Machine-learning estimates, not calculations

crystal; theory; remark; work of separation [J/m²]
W(110) (Im-3m)/rhombohedral CaPtF6(12-32); ML-r2SCAN+rVV10; this method failed a lab check: work of separation; 3.2
cubic Ti3AlN(110)/TiSi2(001) (Cmcm); ML-r2SCAN+rVV10; -; 4.1
monoclinic Ni3Sn4(001)/trigonal SiTe2(0001); ML-r2SCAN+rVV10; -; 1
rhombohedral PtCoO2(0001)/cubic SmRh(111); ML-r2SCAN+rVV10; -; 5.1
cubic Pd(110)/cubic PbS(100); ML-r2SCAN+rVV10; this method failed a lab check: work of separation; 2
I4/mmm TaNi2(001) on P63/mmc Ru(10-10); ML-r2SCAN+rVV10; -; 5
cubic Th(111)/hexagonal CdS(10-10); ML-r2SCAN+rVV10; this method failed a lab check: work of separation; 1.5
TaN(11-20) (P-6m2)/monoclinic NiPS3(001); ML-r2SCAN+rVV10; this method failed a lab check: work of separation; 1.8
orthorhombic IrSi(010)/rhombohedral B6As(0001); ML-r2SCAN+rVV10; this method failed a lab check: work of separation; 4
hexagonal Ti2AlC(0001)/cubic Ir(110); ML-r2SCAN+rVV10; -; 6.4
cubic ThRh3(100)/cubic VRh3(100); ML-r2SCAN+rVV10; -; 5.6
Ag(111) on WSi-ended W5Si3(110) (W5Si3 structure); ML-r2SCAN+rVV10; this method has passed no lab check, and failed one on pairs that react; 2.8
hexagonal Pd2Ge(10-10)/tetragonal Hf5Te4(110); ML-r2SCAN+rVV10; -; 1.9
cubic NbIr3(111)/cubic ScAl3(100); ML-r2SCAN+rVV10; -; 4.7
cubic Ta(110)/tetragonal AgAlTe2(110); ML-r2SCAN+rVV10; this method failed a lab check: work of separation; 2.2
orthorhombic Cr3C2(100)/hexagonal WC(10-10); ML-r2SCAN+rVV10; -; 5.4